## B-terminated NbB2(0001) covered by Ag(001)
ML-r2SCAN+rVV10 results
remark: this method failed a lab check
work of separation: 2.41 J/m²

## tetragonal Nb3Si2(100)/hexagonal InN(10-10)
ML-r2SCAN+rVV10 results
remark: this method failed a lab check
work of separation: 3.11 J/m²

## CuCo2GeO5 (P-3)
ML-r2SCAN+U, with HSE06's ε∞ results
static dielectric constant: 9.4

## rock-salt cesium iodide
ML-r2SCAN and r2SCAN+rVV10 results
static dielectric constant: 5.01

## Rb3AcLaBiTe6 (C2/m)
ML-r2SCAN+rVV10 results
electron effective mass: 0.72 m_e

## V2Te2O11 (P-1)
ML-r2SCAN+U results
bulk modulus: 73 GPa

## Zr3Au2 (P4/mbm)
ML-PBEsol with spin–orbit coupling results
resistivity at 300 K: 119 μΩ cm

## tungsten-silicon amorphous alloy (97 at.% W and 3 at.% Si, mass density 1.812 g cm⁻³)
ML-r2SCAN+rVV10 results
remark: a learned potential made the glass
Young's modulus: 207 GPa